# Neural-network predictions for known or invented materials (not simulated directly)

With ML-DFT-r2SCAN, we obtain for PmBS3 in P-1 a highest LO phonon frequency at Γ of 919 cm-1.
With ML-DFT-r2SCAN, we obtain for hexagonal Co3RhTh in P-6m2 a Fermi-level spin polarization magnitude of 51.8 %.